GdH<sub>6</sub>NaRb<sub>2</sub> (space group No. 225), (1 1 1) surface plane by ML-DFT (r2SCAN) => ionization energy 4.1 eV
melt-quenched amorphous niobium-germanium-silicon-sulfur (48 at.% Nb, 10 at.% Ge, 24 at.% Si and 18 at.% S) by ML-r2SCAN+rVV10 (remark: a learned potential made the glass) => mass per unit volume 6.3 g/cm3
AsFeO<sub>4</sub> (space group No. 63), (1 1 1) surface plane, from the bulk band edges by ML-hybrid DFT (HSE06) => ionization energy 9.1 eV
Cr<sub>6</sub>TiW<sub>5</sub> (space group No. 150) by ML-DFT (r2SCAN) => formation energy 0.1 eV per atom
interface between SrVO<sub>3</sub> and GaAs(001) by ML-r2SCAN with HSE06 band edges (remark: this method failed a lab check) => Schottky barrier Φ<sub>n</sub> 0.8 eV
P-6m2 MoP(0001)/Fm-3m SrO(100) contact by ML-r2SCAN+rVV10 with HSE06 band edges (remark: this method failed a lab check) => Schottky barrier Φ<sub>n</sub> 0.9 eV
InO<sub>6</sub>PdSc<sub>3</sub>Zn (space group No. 4) by ML-hybrid DFT (HSE06) => estimated band gap 1.4 eV
amorphous SiO<sub>2</sub>/HfO<sub>2</sub> stack with an oxide layer whose cations are 50% lanthanum and 50% tantalum at a combined areal density of 10.9×10¹⁴ cm⁻² by ML-DFT (r2SCAN) (remark: a learned potential made the glass; this method failed a lab check; the HfO2 is largely crystalline) => threshold-voltage change (ΔV<sub>TH</sub>) -0.36 V